Estimates, from a fitted model

For each compound: ML-estimated bulk modulus [GPa]; ML-estimated Hill shear modulus [GPa]; ML-estimated highest phonon frequency [cm⁻¹]
CoCaSi$_3$, 100, 53, 414
GdAsPd, 100, 43, 194
EuTaTe4, 34, 16, 198
PbCrSe$_4$, 40, 18, 302
Sn(Ni3S4)2, 80, 41, 371
CrSe$_2$, 43, 27, 280
ZnO$_{0.3}$Se$_{0.7}$, 80, 32, 424
Cs5Se5Cl, 14, 6.7, 259
Nd0.95Tm0.05, 34, 17, 128
NaSrMg2F7, 71, 36, 569
IrAsS, 180, 110, 411
Ho$_2$As$_5$, 74, 42, 237
Nd2MgOsO6, 160, 65, 700
PrScCa$_2$O$_6$, 130, 68, 697
VZrYF, 90, 43, 365
Sn$_3$Li$_6$SrS$_{10}$, 36, 19, 428
Al$_2$TiBa$_4$P$_6$, 47, 28, 449
hexagonal Re$_3$LuO$_{12}$ [P6$_3$/m], 30, 17, 1073
Co3Sc3N, 140, 59, 535
Mo$_6$Ca$_9$LiPO$_{24}$, 120, 54, 940
Zr3Rh8Ta, 210, 90, 251
NiNbTe, 100, 43, 248
NbC$_{10}$, 200, 160, 1477
Ca$_{0.99}$Sr$_{0.01}$CO$_3$, 70, 34, 1524
Cd2CBr2O3, 34, 14, 1570
Re$_2$O, 340, 150, 446
Y$_{0.018}$Nb$_3$Sn$_{0.882}$, 160, 40, 209
Ca2TiO4, 140, 80, 693
TbSb2Pt, 100, 34, 180
Cl$_4$Tl$_2$Zn, 17, 7.1, 264
Mn$_7$Sc$_6$S$_{22}$, 57, 31, 418
tetragonal Li$_2$Mn$_{50}$ [P-4n2], 120, 71, 350